- HfSnI [Cmcm]: ML-DFT (r2SCAN) ε″ (interband, 2 eV) 11.6